Crystal, Method, Remark, Effective work function [eV]
hafnium oxide/V3Cr interface, ML-DFT (r2SCAN), a learned potential made the glass; this method failed a lab check, 3.76
silica/AgSc interface, ML-DFT (r2SCAN), a learned potential made the glass; this method failed a lab check, 3.42
crystalline Ti3VN4 on amorphous HfO2, ML-DFT (r2SCAN), a learned potential made the glass; this method failed a lab check, 3.80
"alumina/crystalline TaZrC2 interface, interfacial oxygen 4.5 nm⁻²", ML-DFT (r2SCAN), a learned potential made the glass; this method failed a lab check, 3.79
hafnium oxide/MnSi3 interface, ML-DFT (r2SCAN), a learned potential made the glass; this method failed a lab check, 3.84
"hafnium oxide/crystalline NbZrN2 interface, interfacial oxygen 7 nm⁻²", ML-DFT (r2SCAN), a learned potential made the glass; this method failed a lab check, 4.67
alumina/TiTa interface, ML-DFT (r2SCAN), a learned potential made the glass; this method failed a lab check, 3.75
zirconia/Pd3Sn interface, ML-DFT (r2SCAN), a learned potential made the glass; this method failed a lab check, 4.54
zirconia/Bi3Nb interface, ML-DFT (r2SCAN), a learned potential made the glass; this method failed a lab check, 4.36
zirconia/largely disordered LuMg interface, ML-DFT (r2SCAN), a learned potential made the glass; this method failed a lab check, 3.47
"hafnium oxide/Os3Ta interface, interfacial oxygen 7 nm⁻²", ML-DFT (r2SCAN), a learned potential made the glass; this method failed a lab check, 4.82
SiW on amorphous HfO2, ML-DFT (r2SCAN), a learned potential made the glass; this method failed a lab check, 3.98
zirconia/largely disordered Ni3Sr interface, ML-DFT (r2SCAN), a learned potential made the glass; this method failed a lab check, 3.60
hafnium oxide/TiPd interface, ML-DFT (r2SCAN), a learned potential made the glass; this method failed a lab check, 3.75
hafnium oxide/Pt3Ba interface, ML-DFT (r2SCAN), a learned potential made the glass; this method failed a lab check, 3.77
hafnium oxide/Hf3Si interface, ML-DFT (r2SCAN), a learned potential made the glass; this method failed a lab check, 3.50
hafnium oxide/crystalline Hf3MoN4 interface, ML-DFT (r2SCAN), a learned potential made the glass; this method failed a lab check, 3.70
alumina/Ta3Cr interface, ML-DFT (r2SCAN), a learned potential made the glass; this method failed a lab check, 3.87
"zirconia/crystalline WSrC2 interface, interfacial oxygen 4.5 nm⁻²", ML-DFT (r2SCAN), a learned potential made the glass; this method failed a lab check, 3.61
"alumina/crystalline ZrAlN2 interface, interfacial oxygen 4.5 nm⁻²", ML-DFT (r2SCAN), a learned potential made the glass; this method failed a lab check, 3.78
zirconia/V3Tc interface, ML-DFT (r2SCAN), a learned potential made the glass; this method failed a lab check, 4.00
silica/MgTi interface, ML-DFT (r2SCAN), a learned potential made the glass; this method failed a lab check, 3.39
Nb3Si on amorphous Al2O3 with 7 O/nm² between them, ML-DFT (r2SCAN), a learned potential made the glass; this method failed a lab check, 4.49
hafnium oxide/NbSi interface, ML-DFT (r2SCAN), a learned potential made the glass; this method failed a lab check, 3.94
hafnium silicate/PbSn interface, ML-DFT (r2SCAN), a learned potential made the glass; this method failed a lab check, 4.33
"alumina/N3Mo interface, interfacial oxygen 7 nm⁻²", ML-DFT (r2SCAN), a learned potential made the glass; this method failed a lab check, 5.76
PdSb on amorphous ZrO2, ML-DFT (r2SCAN), a learned potential made the glass; this method failed a lab check, 4.69
"hafnium oxide/crystalline trinickel aluminide interface, interfacial oxygen 4.5 nm⁻²", ML-DFT (r2SCAN), a learned potential made the glass; this method failed a lab check, 4.83
"hafnium silicate/crystalline Rh3Mo interface, interfacial oxygen 2 nm⁻²", ML-DFT (r2SCAN), a learned potential made the glass; this method failed a lab check, 5.05
VCo on amorphous Al2O3, ML-DFT (r2SCAN), a learned potential made the glass; this method failed a lab check, 4.05
alumina/crystalline yttrium nitride interface, ML-DFT (r2SCAN), a learned potential made the glass; this method failed a lab check, 3.69
crystalline HfVN2 on amorphous HfO2, ML-DFT (r2SCAN), a learned potential made the glass; this method failed a lab check, 3.52